ML-r2SCAN meta-GGA gives the (110) surface of Y6Ag2Al (Immm) an electron work function of 3.38 eV.
ML-r2SCAN+rVV10 predicts that a (0 0 1)-oriented surface of tetragonal Sr2LaInO (No. 123) has an electron work function of 2.47 eV.
ML-HSE06 with spin-orbit coupling where it matters gives orthorhombic Cd3La2Sn3S12 (No. 26) an electron effective mass of 0.277 m_0.
ML-r2SCAN+rVV10 gives tetragonal Ba4SbPS (No. 107) an electron effective mass of 0.36 m_0.
ML-r2SCAN meta-GGA gives Y3Zr9Mo9Au3Sb16 (R3m) a shear modulus μ of 60 GPa.
ML-r2SCAN+U gives TiVO3 (Pnma) (remark: without LO-TO splitting) a highest optical phonon frequency at Γ of 666 cm-1.
ML-r2SCAN meta-GGA predicts that glassy ZrO2-Al2O3 (molar ratio 81:19) (remark: a learned potential made the glass) has an ε(0) of 19.2.
ML-r2SCAN meta-GGA gives the (Ir_In + In_Ir) defect complex in tetragonal IrIn4 (No. 142) (charge: 0) an energy cost of swapping two nearby atoms of 2.24 eV.